These calculated values have been blurred a little, so none is exact

compound, symmetry, case, method, remark, result
InGaZnO4, P2/m, "Hf on In's site next to interstitial H, an ordered alloy", approximate HSE06, -, binding energy with pair and constituents neutral 0.44 eV
monoclinic HfO2, -, Ca_Hf-Nb_Hf pair, approximate HSE06, -, binding energy for E_F pinned at the conduction band's bottom 0.04 eV
bixbyite In2O3, -, Ge occupying one In site immediately neighbouring Mo on the In sublattice, approximate HSE06, -, binding energy at E_F = the conduction band's bottom -0.58 eV
cubic Y2O3, Ia-3, interstitial oxygen beside aluminum in place of one yttrium atom, approximate HSE06, -, "energy lowering upon pairing, Al_Y(0) + O_i(-2) → Al_Y–O_i(-2) 0.38 eV"
silicon, -, As in place of one Si atom paired with Ge at a Si site, approximate HSE06, -, binding energy (positive if they attract) (Fermi level at the conduction band's bottom) -0.3 eV
monoclinic ZrO2, P21/c, complex of germanium at a zirconium site and magnesium in place of one zirconium atom, approximate HSE06, the host may rearrange around Ge_Zr–Mg_Zr(0), neutral binding energy 1.03 eV
β-Si3N4, -, nearest-neighbour pair of substitutional Si on the N site and B on the Si sublattice, approximate HSE06, B_Si–Si_N can rearrange into a lower defect, binding energy (positive if they attract) (B_Si(0) + Si_N(+2) → B_Si–Si_N(+2)) 4.14 eV
w-AlN, -, nearest-neighbor pair of substitutional zirconium on the aluminum sublattice and a zirconium atom occupying an aluminum site, approximate HSE06, -, binding energy with pair and constituents neutral 1.57 eV
"SiGe, ordered as zinc blende (the real alloy is random)", -, 1NN complex of a vacancy left by a missing Si atom with an empty Si lattice site, approximate HSE06, v_Si–v_Si(+1) can rearrange into a lower defect; v_Si–v_Si can rearrange into a lower defect, pair binding energy for a Fermi level at the valence band's top 0.75 eV
cubic BAs, F-43m, substitutional As on the B site paired with Be at a site normally held by B at nearest-neighbour distance, approximate HSE06, -, reaction energy gain for As_B(+1) + Be_B(-1) → As_B–Be_B(0) 0.6 eV
CuAu-I ordered InGaAs2, P-4m2, "1NN complex of the As vacancy with a single Si atom replacing Ga, an ordered alloy", approximate HSE06, -, binding energy for all-neutral constituents -0.15 eV
β-Ga2O3, -, substitutional S on the O site adjacent to F occupying one O site, approximate HSE06, -, pair binding energy at total charge +3 -0.45 eV
quartz (SiO2), P3221, substitutional S on the O site next to the Ge_Si substitutional defect, approximate HSE06, -, "energy lowering upon pairing, Ge_Si(-1) + S_O(0) → Ge_Si–S_O(-1) 0.85 eV"
quartz-type GeO2, -, nearest-neighbour pair of substitutional N on the O site and the Al-on-Ge substitution, approximate HSE06, -, equilibrium binding energy at the conduction band's bottom -1.34 eV
3C-SiC, F-43m, single Si vacancy next to interstitial H, approximate HSE06, v_Si–H_i can rearrange into a lower defect; v_Si can rearrange into a lower defect, stabilization energy of the pair in v_Si(0) + H_i(-1) → v_Si–H_i(-1) 4.3 eV
fluorite CaF2, -, Na in place of one Ca atom paired with interstitial H, approximate HSE06, -, complex binding energy for total charge 0 1.19 eV